Estimates from a network trained on simulations for possibly hypothetical materials:

Hf4Ru7Ge6 (110) [Im-3m] was studied in ML-RPBE, where its ΔE_ads(OH) at the RPBE level equals -1.52 eV. Within ML-HSE06, Pt2Au5Ga [Pbam] is found to have a predicted E_gap of 0.00 eV. Within ML-r²SCAN, Ca3Ti6Ge2O19 [Pnma] (remark: without LO-TO splitting) is found to have a highest optical phonon frequency at Γ of 920 1/cm. CdTlAs [Pnma] was studied in ML-r²SCAN+rVV10, where its shear modulus G equals 16.4 GPa.